Y$_4$SrK$_2$Si$_6$CO$_{22}$ (space group P6$_3$22) (at 300 kelvin) was studied in ML-r2SCAN, where its lattice thermal conductivity κ$_L$ for 100 nm grains equals 1.40 W m⁻¹ K⁻¹.
Al$_3$AgAs$_2$Te$_2$ (space group Fmm2) was studied in ML-r²SCANh, of the electrons alone, at long wavelengths, where its n equals 2.80.
Within ML-r2SCAN, In$_2$Ag$_3$Ba (space group C2/m) is found to have an optical dielectric constant (real part, 633 nm) of -10.2.
Within ML-r2SCAN, Cs4ZnMg3F12 (space group R-3m) is found to have a Debye temperature from the mean phonon frequency of 438 K.
TiB2 (space group P6/mmm) was studied in ML-r2SCAN, where its modulus of elasticity in tension equals 589 GPa.
SrGa4Sb3As3 (space group I-4c2) was studied in ML-r²SCAN+rVV10, where its Poisson's ratio (μ) equals 0.263.
Within ML-r2SCAN, RhRaO$_3$ (space group R$\bar{3}$m) is found to have a ρ × λ (worst axis) of 148 ×10⁻¹⁶ Ω m².
Pd$_3$Ag$_2$AlMg$_8$ (space group P6/mmm) was studied in ML-r2SCAN, where its spectral reflectance R(λ) at 450 nm equals 69.8 %.
Within ML-r2SCAN, Mg8BeCd3Hg4Te16 (space group I-42m) is found to have a highest longitudinal piezoelectric constant e of 0.11 C m⁻².
V4CrAl (space group Cmmm) was studied in ML-r2SCAN, where its Poisson's ratio (μ) equals 0.246.
Within ML-r2SCAN, Sn$_2$Cu$_2$Sr (space group I4/mmm) is found to have a maximum Drude plasma frequency of 6.15 eV.
the In$_{0.8125}$Ga$_{0.1875}$As$_{0.6875}$P$_{0.3125}$/In$_{0.375}$Ga$_{0.625}$As$_{0.9375}$P$_{0.0625}$ heterojunction, coherently strained to (001)-oriented In$_{0.25}$Al$_{0.75}$As was studied in ML-HSE06 + spin-orbit coupling, where its predicted band gap of In$_{0.375}$Ga$_{0.625}$As$_{0.9375}$P$_{0.0625}$ equals 0.83 eV.
HgAgSeBr (space group Pmma) was studied in ML-r²SCAN+rVV10, where its energy distance from the lowest conduction band to the next equals 0.64 eV.
La$_5$GeBi$_4$ (space group I4/m) was studied in ML-r²SCAN+rVV10, where its predicted fundamental gap including spin–orbit effects equals 0.00 eV.
Within ML-r2SCAN, Al$_2$Ag$_6$Mg (space group P4$_2$/mnm) is found to have a Fermi-surface rms average of v$_F$ of 10.8 ×10⁵ m/s.
Within ML-r2SCAN, ZnAc$_6$Ge$_2$S$_{14}$ (space group P3) is found to have a largest squared electromechanical coupling factor for thickness-shear vibration of 5.7 %.